Estimates, from a fitted model

What's the ML-estimated mean atomic volume of GdLiGe2O6? It's 12.87 Å³.